{"compound": "FrO₈S₈Tl₂V₃", "space_group": "Cm, no. 8", "method": "ML-r2SCAN+U, with HSE06's ε∞", "static dielectric constant": 11.7}
{"compound": "amorphous W58Si21Lu21 oxide", "method": "ML-r²SCAN", "remark": "a learned potential made the glass", "static dielectric constant": 8.5}
{"compound": "W₂C(010) contact on La₄O₄Se₃(100)", "method": "ML-r2SCAN+rVV10 with HSE06 band edges", "remark": "this method failed a lab check", "electron barrier [eV]": 0.59}
{"compound": "ML GeSe/TiS₂ interface", "method": "ML-r2SCAN+rVV10", "unrelaxed work of separation [J/m²]": 0.38}
{"compound": "GaAsSe", "space_group": "Pbam", "system": "at 300 K", "method": "ML-r2SCAN+rVV10", "isotopically pure lattice thermal conductivity [W/(m K)]": 8.2}
{"compound": "In₀.₂₅Al₀.₅₆₂₅Ga₀.₁₈₇₅As/Zn₀.₆₂₅Mg₀.₃₇₅Te heterojunction grown on ZnTe(001)", "method": "ML-HSE06 + SOC", "remark": "this method failed a lab check", "hole barrier from the first layer into the second [eV]": 0.21}
{"compound": "CdN₃O₆Tl", "space_group": "R3, no. 146", "system": "Hᵢ", "method": "ML-DD-RSH-CAM", "remark": "further charges may be stable", "transition level above valence band (+1/0) [eV]": 3.01}
{"compound": "Al₃Li₃Se₂₂Si₄Sn₆Te₄", "space_group": "P-1, no. 2", "system": "(111) facet", "method": "ML-r2SCAN+rVV10", "ionization energy [eV]": 5.62}
{"compound": "Rh(001) on AlN(11−20) (wurtzite structure)", "method": "ML-r2SCAN+rVV10 with HSE06 band edges", "electron barrier [eV]": 3.32}
{"compound": "Ti₂AlC(0001) contact on InN(10-10)", "method": "ML-r2SCAN+rVV10 with HSE06 band edges", "remark": "this method failed a lab check", "electron barrier [eV]": -0.73}
{"compound": "β-In₀.₂₅Ga₁.₇₅O₃/β-Al₁.₂₅Ga₀.₇₅O₃ heterojunction grown on β-AlIn₀.₂₅Ga₀.₇₅O₃(001)", "method": "an ML model of a dielectric-dependent hybrid + SOC", "remark": "this method failed a lab check", "electron barrier from the first layer into the second [eV]": 1.31}
{"compound": "Mn₃Zn₁₁", "space_group": "Immm, no. 71", "system": "(103) facet", "method": "an ML model of the study of adsorption in HSE06 (starting from r2SCAN's structures)", "adsorption energy of O by HSE06 [eV]": -0.31}
{"compound": "Au₈MgSc₂", "space_group": "Immm, no. 71", "method": "ML-r²SCAN", "predicted band gap [eV]": 0.00}
{"compound": "Ca₂Ga₂O₉Zn₄", "space_group": "P1, no. 1", "system": "Li(Zn), in the growth regime where the defect forms most readily", "method": "ML-r2SCAN with HSE06 band edges", "remark": "further charges may be stable", "formation energy with Fermi level in mid gap [eV]": 1.02}
{"compound": "Bi₂Cu₂Np₂S₆Te", "space_group": "P-1, no. 2", "method": "ML-r2SCANh", "electronic permittivity": 11.0}
{"compound": "C14H30CuN8O2S2", "space_group": "P-1", "method": "ML-DD-r2SCANH with spin-orbit coupling", "predicted band gap [eV]": 4.74}